Estimates for ideal, clean interfaces

Q: What does ML-r²SCAN+rVV10 give for tetragonal Nb3Si2(100) covered by cubic YSb(100)?
A: The W_sep is 1.9 J/m².

Task: estimate the ML-r²SCAN+rVV10 result for face-centered cubic Al(100) covered by orthorhombic CrB(010).
Answer: W_sep 5.1 J/m²

Task: estimate the ML-r²SCAN+rVV10 result for tetragonal BaMoO4(001) covered by hexagonal InGaO3(0001).
Answer: W_sep 0.5 J/m²

Q: What does ML-r²SCAN+rVV10 give for cubic BaSnO3(110) covered by cubic PtSn2(110) (remark: this method failed a lab check: work of separation)?
A: The W_sep is 1.1 J/m².